According to ML-DFT (r2SCAN), monoclinic Zn2O(SO4) (space group No. 12) has an energy of the next conduction band above the lowest one of 2.12 eV.
According to ML-hybrid DFT (HSE06), triclinic ordered Ta0.5Nb0.5Cr3H2S8 (space group No. 2) has an estimated energy gap including spin-orbit interaction of 1.01 eV.
At the ML-DFT (r2SCAN) level, tetragonal BeCaGe2As4 (space group No. 82) shows an effective mass of the hole polaron of 0.256 m_e.
At the ML-r²SCAN+rVV10 shifted to the HSE06 gap level, rhombohedral RbLi2SbBr6 (space group No. 146) shows an absorption threshold for vertical transitions at α = 1 μm⁻¹ of 3.92 eV.
According to ML-DFT (r2SCAN), trigonal Sr2(AlO3)Br (space group No. 150) has an integrated IR intensity (strongest peak) of 887 km/mol.
According to ML-DFT (r2SCAN), orthorhombic BaSr4La2Zn9Pd2Ru (space group No. 38) has an ε2^inter(2 eV) of 13.6.
At the ML-DFT (r2SCAN) level, tetragonal Ag3RaSe4 (space group No. 121) shows a reflectivity at 450 nm of 12.7 %.
According to ML-DFT (r2SCAN), rhombohedral Ti2In2C (space group No. 166) has a DOS at the Fermi level of 0.431 per eV per atom.
At the ML-r²SCAN+U+rVV10 level, Mn3V4O5F13 (space group P-1) shows a mean atomic volume of 12.1 Å³/atom.
At the ML-r²SCAN+rVV10 level, Rb7Mg2Pa4AuSe2S14 (space group Cmce) shows a conduction-band density-of-states effective mass of 14.3 m_e.
According to ML-DFT (r2SCAN), La3InZn3 (space group C2/m) has a worst-axis ρ0λ of 42.6 ×10⁻¹⁶ Ω m².
At the ML-DFT (r2SCAN) level, Sr8ZnGa2 (space group C2/m) shows a smallest eigenvalue of the unscreened plasma frequency tensor of 1.28 eV.
At the ML-r²SCAN+SOC level, orthorhombic Rb4Au2BiSb (space group No. 38) shows a conduction band spin splitting parameter αc of 0.2685 eV Å.
According to ML-r²SCAN+U, cubic MnIr2O4 (space group No. 227) (T = 300 K) has a percentage of κ_lat carried by phonon coherences of 1.2.
At the ML-DFT (r2SCAN) level, tetragonal BaZrMoO6 (space group No. 102) shows a bandgap pressure coefficient αP of 11 meV/GPa.
According to ML-r²SCAN+rVV10 shifted to the HSE06 gap, β-Cu(H2PO2)2 has an estimated absorption onset relative to the band gap of 0.060 eV.